Output of a DFT surrogate for materials that may not exist (not simulated directly):

| formula | symmetry | method | work function [eV] |
|---|---|---|---|
| Tb2NiGe4Pd(10-14) | R-3m, No. 166 | ML-r2SCAN | 4.02 |
| Ir3Ni4ReZn3Ca3(011) | Pmmm, No. 47 | ML-r2SCAN | 3.35 |